crystal, symmetry, system, method, remark, result
body-centered tetragonal In (110) on top of tetragonal Pb2ZrTiO6 (100) [perovskite (110)], -, -, ML-r2SCAN+rVV10 with HSE06 band edges, this method failed a lab check, E_c − E_F at the interface 0.78 eV
HfSeS, P2_13, Nb replacing Hf, ML-r2SCAN with HSE06 band edges, further charges may be stable, charge-state transition level (0/+) referenced to the VBM 0.99 eV
orthorhombic KO (010)/cubic BaSnO3 (110), -, -, ML-r2SCAN+rVV10, this method failed a lab check, work of separation 0.72 J/m2
YbHgSe2P2, P-3m1, -, ML-r2SCAN+rVV10, -, K_0 35.0 GPa
PdGa/AlN (10-10) stack, -, -, ML-r2SCAN with HSE06 band edges, this method failed a lab check, E_c − E_F at the interface 2.95 eV
Cs4Mg2Be4TeO11, P-1, -, ML-r2SCAN meta-GGA, -, shear modulus 25.6 GPa
C2/c Bi2Se3O10(11-1) on P21/c Pb2O3(100), -, -, ML-r2SCAN+rVV10 with HSE06 band edges, -, valence band offset of Bi2Se3O10 with respect to Pb2O3 -1.20 eV
tellurium titanium oxide glass (Te0.53Ti0.47O2), -, -, ML-r2SCAN+rVV10, a learned potential made the glass, density (d) 4.84 g/cc
Pd5Ga2(20-1) surface, C2/m, -, ML-RPBE, -, S adsorption energy (RPBE) -0.88 eV
Ni2(Se2O5)(SeO3), P-1, -, ML-r2SCAN meta-GGA, -, effective mass (holes) 8.2 mₑ
KTaO3/SrSn0.5Zr0.5O3 heterojunction on a (001) Ba0.5Sr0.5HfO3 substrate, -, -, an ML model of a dielectric-dependent hybrid with spin–orbit coupling, this method failed a lab check, conduction band offset of SrZr0.5Sn0.5O3 with respect to KTaO3 2.46 eV
K3(SiO3)F(11-2) surface, Cm, from the bulk band edges, ML-HSE06 hybrid DFT, -, ionization potential (IP) 4.96 eV
La4FeSi, P-1, -, ML-r2SCAN meta-GGA, -, orientation-averaged linear expansion coefficient α(300 K) 11.1 10⁻⁶/K
GaAs, F-43m, Cr replacing Ga, ML-r2SCAN with HSE06 band edges, further charges may be stable, charge-state transition level (0/+) referenced to the VBM 0.26 eV
Zr, P6_3/mmc, dilute Cu impurity, ML-r2SCAN meta-GGA, -, heat of solution ΔH_sol from the pure element 0.58 eV
Sc3Ni2Au, P4/mmm, -, ML-r2SCAN meta-GGA, -, predicted band gap 0.00 eV
Ga2PAs, I-42d, "(001) surface, from the bulk band edges", ML-r2SCAN+rVV10, -, ionization potential (IP) 4.94 eV
TiS/H-terminated diamond (110) stack, -, -, ML-r2SCAN meta-GGA, -, interfacial energy 0.23 J/m2
amorphous Sb21Se67S12, -, -, ML-r2SCAN+rVV10, a learned potential made the glass, E-modulus 16.1 GPa
BeAu/Ge (111) stack, -, -, ML-r2SCAN with HSE06 band edges, this method failed a lab check, E_c − E_F at the interface 0.71 eV
Li7TlCs32F40, P4, -, ML-G0W0 with spin-orbit coupling, -, predicted band gap 7.27 eV
CsTmS2, R-3m, "Cs vacancy, in the growth that favours it most", ML-r2SCAN+rVV10 with HSE06 band edges, further charges may be stable, defect formation energy at mid-gap -0.06 eV
Sr2S3, P-1, -, ML-r2SCAN+rVV10, -, ΔH_f -1.92 eV/atom
Ti2Ir2BiAs, Pm, O replacing As, ML-HSE06 hybrid DFT, further charges may be stable, charge-state transition level (0/+) referenced to the VBM 0.13 eV